{"formula": "Ta3AuC2", "sg": "P63/mmc, #194", "xc": "ML-r²SCAN", "resistivity times mean free path along worst axis [×10⁻¹⁶ Ω m²]": 24.2}
{"formula": "Rh5Zn", "sg": "C2/m, #12", "xc": "ML-r²SCAN", "resistivity times mean free path along worst axis [×10⁻¹⁶ Ω m²]": 9.6}
{"formula": "LiTb3Ir2", "sg": "P-3m1, #164", "xc": "ML-r²SCAN", "resistivity times mean free path along worst axis [×10⁻¹⁶ Ω m²]": 25.9}
{"formula": "MgNb8InIr10", "sg": "Pm, #6", "xc": "ML-r²SCAN", "resistivity times mean free path along worst axis [×10⁻¹⁶ Ω m²]": 23.3}